crystal, symmetry, system, theory, remark, result
a-N0.71H0.29 (2.417 g/cc), -, -, ML-r2SCAN+rVV10, a learned potential made the glass, energy of formation from the elements 0.06 eV atom⁻¹
(10-11)-oriented Mg2CdTeO6 surface, "R-3m, #166", from the bulk band edges, ML-r2SCAN, -, E_vac − E_VBM 6.38 eV
Pt3Si(110) [C2/m] deposited on barium selenide (100) [Fm-3m], -, -, ML-r2SCAN+rVV10 with HSE06 band edges, this method failed a lab check, electron injection barrier 1.00 eV
(100)-oriented C10H15Br2Cl3O surface, "P2_1, #4", from the bulk band edges, ML-HSE06, -, E_vac − E_VBM 6.59 eV
(010)-oriented LiOsO2F2 surface, "P2_1/c, #14", -, ML-r2SCAN, -, E_vac − E_VBM 6.14 eV
LaIn3Ni3Pd4Pt3, "P2, #3", -, ML-r2SCAN, -, shear elastic modulus 50 GPa
Cs3Rb4KF8, P-1, at 300 K, ML-r2SCAN, -, phonon thermal conductivity of the isotopically pure crystal 0.89 W/mK
amorphous Ta74Nb16La10 oxide, -, -, ML-r2SCAN with HSE06's shift, a learned potential made the glass; this method failed a lab check, estimated Tauc-plot optical bandgap 4.51 eV
Ta3CoAl2C, "Fd-3m, #227", -, ML-r2SCAN, -, bulk modulus K 228 GPa
monolayer SnS2 on Ni(111), -, -, ML-r2SCAN+rVV10 with HSE06 band edges, this method failed a lab check, electron injection barrier 0.33 eV
Na2TlP, P21/m, -, ML-HSE06, -, estimated band-gap energy 0.63 eV
LaPO4, P21/c, -, ML-r2SCAN, without LO-TO splitting, maximum zone-center phonon frequency (no LO-TO splitting) 1105 cm⁻¹